At the ML-r²SCAN+rVV10 with HSE06 band edges level, rhodium(111) on an orthorhombic perovskite-type lanthanum scandate (100) substrate shows an electron barrier of 2.8 eV.
At the ML-r²SCAN+rVV10 level, the Sn₂BeMgP₄ (114) surface (space group I4̄) shows a surface energy of 1.0 J/m².
At the ML-r²SCAN+rVV10 level, Pnnm NiSb2(110) on P63/mmc Ru(0001) (remark: this method failed a lab check) shows a work of separation of 2.9 J/m².
At the ML-r²SCAN, quasi-harmonic to first order level, copper niobium selenide (Cu₃NbSe₄) (space group P4̄3m) shows a mean linear thermal expansion at 300 K by r2SCAN of 14 10⁻⁶/K.